Estimates from a network trained on simulations

Task: estimate the ML-r2SCAN+rVV10 with HSE06 band edges result for monolayer ZrS3 on ZrSiTe (remark: this method failed a lab check).
Answer: electron Schottky barrier 0.29 eV